Surrogate-model predictions (not first-principles results):

We ran ML-r2SCAN+rVV10 with HSE06 band edges on the interface between Pb (111) and LiAlO2 (100) (γ-LiAlO2 type) and found that its electron barrier is 2.32 eV.